Rough figures, taken from calculations and perturbed at random.

In approximate HSE06, the binding energy (positive if they attract) (Fermi level at the conduction band's bottom) associated with the vacancy–vacancy complex (V_O–V_O) in ZnO is -0.18 eV.
The binding energy (positive if they attract) (Mg_Zr(0) + Si_Zr(+1) → Mg_Zr–Si_Zr(+1)) for the silicon–magnesium complex (Si_Zr–Mg_Zr) in m-ZrO2 (remark: the host may rearrange around Mg_Zr–Si_Zr(+1); a lower state of Mg_Zr–Si_Zr(+1) may be missing), according to approximate HSE06, is about 1.1 eV.
Next is Hf on In's site next to interstitial H in InGaZnO4 (P2/m, an ordered alloy), where approximate HSE06 puts the binding energy (positive if they attract) (Fermi level at the valence band's top) at -0.22 eV.
The value we adopt for the approximate HSE06 binding energy (positive if they attract) (Fermi level at the conduction band's bottom) of the vacancy–titanium complex (V_O–Ti_Hf) in monoclinic HfO2 (No. 14) is about 0.04 eV.
The value we adopt for the approximate r²SCAN binding energy (positive if they attract) (Hf_Al(+1) + O_i(-2) → Hf_Al–O_i(-1)) of Hf on Al's site next to interstitial O in alpha-Al2O3 (R-3c) is about 2.31 eV.
In the approximate HSE06 description of the fluorine–hafnium complex (F_i–Hf_Zr) in monoclinic ZrO2 (remark: Hf_Zr–F_i(+1) can rearrange into a lower defect; Hf_Zr–F_i can rearrange into a lower defect; F_i(+1) can rearrange into a lower defect; F_i can rearrange into a lower defect), the binding energy (positive if they attract) (Hf_Zr(0) + F_i(+1) → Hf_Zr–F_i(+1)) is about -0.11 eV.
For the nitrogen–magnesium complex (N_B–Mg_B) in h-BN (No. 194), we find the approximate PBE0 binding energy (positive if they attract) (Mg_B(0) + N_B(+1) → Mg_B–N_B(+1)) to be about 2.23 eV.
Modelling As on Si's site next to a vacancy of C in 4H-SiC (P63mc) with approximate r²SCAN, one finds that the binding energy (positive if they attract) (As_Si(+1) + v_C(-1) → As_Si–v_C(0)) is 2.2 eV.
The short answer is that the approximate HSE06 binding energy (positive if they attract) (Se_P(+1) + H_i(+1) → Se_P–H_i(+2)) for the hydrogen–selenium complex (H_i–Se_P) in InP is -0.66 eV.
Approximate r²SCAN | the silicon–aluminum complex (Si_Hf–Al_Zr) in ordered Hf0.5Zr0.5O2 (No. 7, ordered mixed crystal) | binding energy (positive if they attract) (Al_Zr(-1) + Si_Hf(+1) → Al_Zr–Si_Hf(0)) | 0.44 eV
The approximate HSE06 number for the binding energy (positive if they attract) (C_P(-1) + Se_P(+1) → C_P–Se_P(0)) of C on P's site next to Se on P's site in zinc-blende InP (F-43m) is about 0.08 eV.
